According to ML-RPBE, the (0001) Zr₁₀As₇ surface (space group P-31m) has a RPBE adsorption energy of CO of -2.71 eV.